# Output of a DFT surrogate for real and hypothetical materials (not calculations)

[ML-r²SCAN] melt-quenched amorphous Fe-Ba-Zr (11 at.% Ba and 9 at.% Zr, balance Fe) (remark: a learned potential made the glass): formation energy per atom = 0.16 eV per atom
[ML-r²SCAN] melt-quenched amorphous Co-Hf-B (25 at.% Hf and 20 at.% B, balance Co) (remark: a learned potential made the glass): formation energy per atom = -0.20 eV per atom